At the ML-r²SCAN level, Cr2 Ni1 P3 (C2/m) shows a bulk modulus of 118 GPa. At the ML-r²SCAN level, Ta2Hf7 (P4/mmm) shows a bulk modulus of 117 GPa. According to ML-r²SCAN, melt-quenched amorphous Co46Ti19B35 (remark: a learned potential made the glass; the modulus is about 15% above a fully relaxed glass's) has an E of 218 GPa. At the ML-HSE06 + SOC level, GaAs0.3125Sb0.6875/GaAs0.875Sb0.125 on GaAs(001) (remark: this method failed a lab check) shows a conduction band discontinuity ΔE_c (positive if higher in GaAs0.875Sb0.125) of -0.24 eV. According to ML-r²SCAN, Ta6Ti8Nb5Ir2 (I4/mmm) has a bulk modulus of 168 GPa. At the ML-r2SCAN+rVV10 with HSE06 band edges level, the cubic KTaO3(100)/orthorhombic CsPbBr3(010) heterojunction shows a valence band discontinuity ΔE_v (positive if higher in KTaO3) of -2.14 eV. At the ML-r²SCAN level, amorphous In55Cu24Co21 oxide (remark: a learned potential made the glass) shows a static relative permittivity of 15.5. According to ML-PBEsol, Bi2 Cs2 O5 (Imma) has a bulk resistivity at room temperature of 60 uOhm cm. According to ML-HSE06, orthorhombic Ca2Ge(100) (from the bulk band edges) has an E_vac − E_VBM of 2.43 eV. At the ML-r2SCAN+rVV10 level, amorphous Se16Ti5S79 (remark: a learned potential made the glass) shows an energy of formation from the elements of -0.03 eV/atom. According to ML-r2SCAN+rVV10, R-3 CrCl3(0001) on Pnma TiSi(110) (remark: this method failed a lab check) has a work of separation (WoS) of 0.58 J m-2. According to ML-r2SCAN+U, F3 In1 V1(131) (C2/m) has an E_vac − E_VBM of 3.98 eV. According to ML-DD-RSH-CAM, magnesium replacing indium in Ba2 F1 In1 O3 (P4/nmm) (remark: further charges may be stable) has an acceptor level (0/-) above E_v of 1.48 eV. At the ML-r2SCAN with HSE06's shift level, glassy 90.7HfO2·7.1Al2O3·2.2P2O5 (remark: a learned potential made the glass; this method failed a lab check) shows a predicted Tauc-plot optical bandgap of 5.57 eV. According to ML-r2SCAN+rVV10, bilayer MoCaTeO6 (remark: this method failed a lab check) has a reversible work of separation per unit interface area of 0.479 J m-2. At the ML-r²SCAN level, Cr1 La2 Y2 (R-3m) shows a modulus of rigidity (G) of 19.0 GPa.